Estimates, from a fitted model

Table. ML-estimated band gap [eV].
Pd3Sb4Zr3 = 0.31
thulium phosphide (TmP2) = 0.69
Ga4H3P3S15 = 3.4
I6SeTl2 (P21/c) = 1.2
CdN11Sr2Ta3Zr3 = 1.7
Sr1.25Ba0.75ZnO2Cu2Se2 = 2.1
NaGa(IO3)4 = 4.2
sodium potassium nitride (Na2.97K0.03N) = 1.2